Rough figures, taken from calculations and perturbed at random

approximate HSE06 gives a F atom occupying an O site next to F on the O site in θ-Al2O3 a transition level above valence band (+2/0) of 5.46 eV.
approximate HSE06 gives a complex of the Ti_Zr substitutional defect and Sc substituting for Zr at nearest-neighbour separation in monoclinic ZrO2 an energy gain upon Sc_Zr(0) + Ti_Zr(0) → Sc_Zr–Ti_Zr(0) of 0.32 eV.
approximate HSE06 predicts that Si on Hf's site next to W on Hf's site in monoclinic HfO2 has a binding energy of the pair in charge state -1 of -0.05 eV.
approximate HSE06 predicts that a complex of Mg in place of one Ga atom and a missing Ga atom in zinc-blende GaP (remark: Mg_Ga–v_Ga(-1) can rearrange into a lower defect; Mg_Ga–v_Ga can rearrange into a lower defect; v_Ga can rearrange into a lower defect) has an energy released by the reaction Mg_Ga(-1) + v_Ga(0) → Mg_Ga–v_Ga(-1) of 0.78 eV.
approximate HSE06 gives N at a site normally held by O next to C substituting for O in α-quartz SiO2 in P3221 a ε(+1/0) above the valence band maximum of 3.33 eV.
approximate r2SCAN predicts that the -2 state of Sn_In bound to a nearest-neighbour In vacancy in bixbyite In2O3 has a diffusion barrier (in all three dimensions) of 2.75 eV.